ML estimates for materials that may not exist:

amorphous 30.7Al2O3·44.4ZrO2·24.8BaO by ML-DFT-r2SCAN (remark: a learned potential made the glass) -> total dielectric constant (electronic + ionic) 13.7
HgCd2Te3 (Cmc21), (110) surface by ML-DFT-r2SCAN -> ionization potential (IP) 5.46 eV
amorphous W64Bi21Zr15 by ML-DFT-r2SCAN (remark: a learned potential made the glass) -> energy of formation from the elements 0.42 eV atom⁻¹
ScAs on InAlP2(001) by ML-DFT-r2SCAN -> interface energy 0.42 J/m2
Mg2SiO4(100)–Sc(0001) interface by ML-r²SCAN+rVV10 with HSE06 band edges -> electron injection barrier 1.79 eV
In0.125Al0.8125Ga0.0625As0.875Sb0.125/In0.5Al0.5As on InP(001) by ML-HSE06 + spin-orbit coupling (remark: this method failed a lab check) -> conduction band offset (second layer relative to the first layer) -0.28 eV
amorphous Al0.5Si0.5O1.07N0.46 on 4H-SiC by ML-r²SCAN with hybrid band edges (remark: a learned potential made the glass; this method failed a lab check) -> electron injection barrier 1.54 eV
YRhGe2 (I4/mmm) by ML-r²SCAN+rVV10 -> plasma frequency 4.43 eV
Mg3Al3NbC2O14 (P321), N dopant on an O site by ML-DFT-HSE06 (remark: further charges may be stable) -> acceptor ionization energy (0/-) 2.51 eV
CrHf3Se8 (R-3m) by ML-r²SCAN+rVV10 -> modulus of elasticity in shear 15.0 GPa
TlZn2(SO3)2(OH)·H2O (P-1) by ML-r²SCAN+rVV10 -> CBM effective mass 1.75 m_e
CaPt2Zr2 (I4/mmm), (001) surface by ML-DFT-r2SCAN -> work function φ 2.91 eV